In place of calculations or measurements, all entries below give a machine-learned model's estimate of what the named method would yield. Some random noise has been added.

As for the CuZn(110)/CoSi(110) interface with F at 0.22 monolayer coverage (remark: this method has passed no lab check, and failed one on pairs that react), the relaxed work of separation with estimated r2SCAN+rVV10 comes out at 1.7 J/m2.
The short answer is that the estimated r2SCAN+rVV10 relaxed separation energy per unit area for an overlayer of Ta(110) on BaO(110) with Cl at 2.9 atoms per nm² at the buried interface (remark: this method failed a lab check: a work of adhesion's change between two substrates) is about 1.6 J/m2.
Estimated r2SCAN+rVV10 | a film of TiN(001) on Ta2C(01-11) with an amount of P equivalent to 0.21 ML at the interface (remark: this method has passed no lab check, and failed one on pairs that react) | relaxed separation work | 1.2 J/m2
Entry for SnO2(101) coated with Ag(001), with 1.10 ML of Cl at the boundary (remark: not checked against measurements): estimated r2SCAN work of adhesion (energy per area to part the interface into relaxed surfaces, leaving the impurity where the energy is lower) = 0.29 J/m2.
[estimated r2SCAN+rVV10] The relaxed separation work for Re(0001) on PdSi(011) with 1.4e15 atoms/cm² of S between them (remark: this method has passed no lab check, and failed one on pairs that react) is 1.01 J/m2.
This section concerns Ti-terminated Ti5Si3(10-11) coated with Zn(0001), with C at 1/4 monolayer coverage at the boundary (remark: not checked against measurements), whose relaxed film-substrate work of separation in estimated r2SCAN is about 1.6 J/m2.
This section concerns a film of Pt(001) on InTaO4(010) with 1.3e15 B atoms per square centimetre at the interface (remark: this method failed a lab check: a work of adhesion's change between two substrates), whose relaxed adhesion energy (work per area to split the interface, minimized over which surface keeps the impurity) in estimated r2SCAN+rVV10 is 2.3 J/m2.
Next is Rh(111) bonded to TiSi(110) with 8.1e14 B atoms per square centimetre in between (remark: not checked against measurements), where estimated r2SCAN puts the relaxed interfacial work of separation at 3.4 J/m2.
With the estimated r2SCAN functional, the film-substrate work of separation (including relaxation, with the impurity remaining on the surface where it is more stable) for the Zn(0001)/YF3(010) junction incorporating 0.30 ML of B (remark: not checked against measurements) works out to 0.2 J/m2.
For the K(110)/TiSi(001) interface after the addition of 2.8e14 atoms/cm² of O (remark: not checked against measurements), the estimated r2SCAN relaxed work of adhesion is 0.9 J/m2.
Next is W(110) deposited over 4.1e14 Ti atoms per square centimetre on La2SiO5(-101) (remark: not checked against measurements), where estimated r2SCAN puts the work of separation at 1.3 J/m2.
Going by estimated r2SCAN+rVV10, the work of separation for Ta(110) on NaCl(001) with N at an areal density of 5.8 nm^-2 between them (remark: this method failed a lab check: a work of adhesion's change between two substrates) should be 0.43 J/m2.
For the Bi(0001)/TaN-terminated tungsten carbide-structured TaN(10-11) boundary decorated with 6.9e14 atoms/cm² of O (remark: this method has passed no lab check, and failed one on pairs that react), the relaxed work of separation expected from estimated r2SCAN+rVV10 is about 0.4 J/m2.
Note on Rh(111) in contact with BeAl2O4(100) across an interface containing a sheet density of 4.1e14 H atoms per cm² (remark: this method failed a lab check: a work of adhesion's change between two substrates): relaxed work of adhesion with estimated r2SCAN+rVV10 is 1.52 J/m2.
The estimated r2SCAN+rVV10 value of the relaxed work of separation (cost per unit area of detaching the film, with the impurity on the more favourable face) for the Ag(001)/Nb2O5(111) junction incorporating H at 6.9 atoms per nm² (remark: this method failed a lab check: a work of adhesion's change between two substrates) is about 0.6 J/m2.
Density functional theory with estimated r2SCAN+rVV10 puts the work of separation after relaxation for Mo(110) in contact with tetragonal zirconia-structured ZrO2(101) across an interface containing 0.70 ML of Cl (remark: this method failed a lab check: a work of adhesion's change between two substrates) at about 0.4 J/m2.
